Q: What does ML-r2SCAN give for CoIr3 (space group #123)?
A: The largest gap in the vibrational density of states (VDOS) is 0 1/cm.

Task: estimate the ML-r2SCAN shifted to the HSE06 gap result for FeSr2O2F5 (space group #166).
Answer: RI at 589 nm (polarization ⊥ c) 1.77

Q: What does ML-PBEsol give for Mn3Ge2 (space group #127)?
A: The Young's modulus E is 221 GPa.

Task: estimate the ML-r2SCAN result for GaCo7Sb2As2 (space group #139).
Answer: LSPR quality factor −ε′/ε″ (λ = 633 nm) 0.25